Properties predicted by machine learning for known or invented materials (not simulated directly).

amorphous SiCN (atomic ratio Si:C:N = 33:53:14, 2.505 g/cm3) by ML-r2SCAN+rVV10 (remark: a learned potential made the glass) → Young's modulus 210 GPa
amorphous BiTiLaSiOx (Bi:Ti:La:Si = 40:25:19:16) by ML-r2SCAN+rVV10 (remark: a learned potential made the glass) → Young's modulus 67 GPa
amorphous Ge–Te–Se (14 at.% Ge, 52 at.% Te and 34 at.% Se) by ML-r2SCAN+rVV10 (remark: a learned potential made the glass) → Young's modulus 17.0 GPa
amorphous Al82P13Y5 oxide by ML-r2SCAN+rVV10 (remark: a learned potential made the glass) → Young's modulus 133 GPa
amorphous Sb44Zn8Se48 by ML-r2SCAN+rVV10 (remark: a learned potential made the glass) → Young's modulus 24.1 GPa
amorphous SiBC (atomic ratio Si:B:C = 65:13:22) by ML-r²SCAN (remark: a learned potential made the glass; the modulus is about 15% above a fully relaxed glass's) → Young's modulus 112 GPa
amorphous Si0.368C0.586N0.046:H (13 at.% H, 2.376 g/cm3) by ML-r2SCAN+rVV10 (remark: a learned potential made the glass) → Young's modulus 191 GPa
amorphous Fe–Nb–B (44 at.% Fe, 32 at.% Nb and 24 at.% B) by ML-r²SCAN (remark: a learned potential made the glass; the modulus is about 15% above a fully relaxed glass's) → Young's modulus 173 GPa